Predictions of a model fitted to DFT for materials that may not exist:

When Sr₂SiBi₂O₇ (Ima2) (at 300 K) is calculated with ML-DFT-r2SCAN, the monoisotopic lattice thermal conductivity is 1.19 W m⁻¹ K⁻¹.
We ran ML-r2SCAN+U on Ni₃CoAlO₆ (R3̄c) (at 300 K) and found that its monoisotopic lattice thermal conductivity is 19.7 W m⁻¹ K⁻¹.